Predictions of a model fitted to DFT for known or invented materials (not calculations)

Calculations on Ra10Yb5Pu3Zr2O30 [No. 225] with ML-r2SCAN+U+rVV10 yield a gap to the next-higher conduction band in the same spin channel of 0.01 eV. Calculations on MnC6S2N6H8 [No. 12] with ML-r2SCAN+rVV10 yield a gap to the next-higher conduction band in the same spin channel of 0.07 eV. Calculations on Mn(ClO3)2 [No. 205] with ML-r2SCAN+U yield a gap to the next-higher conduction band in the same spin channel of 0.01 eV. With ML-r2SCAN+U, we obtain for Mn2NiSF9 [No. 74] a gap to the next-higher conduction band in the same spin channel of 0.12 eV. With ML-r2SCAN+U, we obtain for Ce2ZnSO6 [P-1] a gap to the next-higher conduction band in the same spin channel of 0.03 eV. With ML-r2SCAN+U, we obtain for NiAlCrO4 [No. 76] a gap to the next-higher conduction band in the same spin channel of 0.00 eV. Calculations on NaFeTeO6 [P-31c] with ML-r²SCAN yield a gap to the next-higher conduction band in the same spin channel of 0.01 eV. Calculations on Sr2LuVO6 [P21/c] with ML-r²SCAN yield a gap to the next-higher conduction band in the same spin channel of 0.02 eV. Calculations on CuVO(MoO3)2 [No. 14] with ML-r2SCAN+rVV10 yield a gap to the next-higher conduction band in the same spin channel of 0.01 eV. With ML-r²SCAN, we obtain for Lu2MnS4 [Fd-3m] a gap to the next-higher conduction band in the same spin channel of 0.29 eV. Calculations on Ca11Mn2N10 [No. 8] with ML-r²SCAN yield a gap to the next-higher conduction band in the same spin channel of 0.07 eV. With ML-r2SCAN+U, we obtain for FeW7(P2O7)8 [No. 2] a gap to the next-higher conduction band in the same spin channel of 0.03 eV. Calculations on LaCrScO6 [P-31c] with ML-r2SCAN+U yield a gap to the next-higher conduction band in the same spin channel of 0.01 eV. With ML-r2SCAN+U, we obtain for PbBeMnO4 [No. 74] a gap to the next-higher conduction band in the same spin channel of 0.98 eV. Calculations on Cs3Li3MnBr8 [No. 166] with ML-r2SCAN+U+rVV10 yield a gap to the next-higher conduction band in the same spin channel of 0.10 eV. Calculations on MnV2O7 [No. 176] with ML-r2SCAN+U yield a gap to the next-higher conduction band in the same spin channel of 0.01 eV.